PdAu3Al (Cmcm, no. 63) by ML-r²SCAN => abs. cross section per particle volume (small sphere in water, 400–700 nm) 24.3 μm²/μm³
VNi8 (I4/mmm, no. 139) by ML-r²SCAN => Pugh's ductility index (B/G) 2.21